Surrogate-model predictions

We ran ML-predicted r2SCAN+rVV10 on F-43m AlAs(110) grown on Pa-3 PtP2(110) and found that its interface separation energy is 1.83 J/m².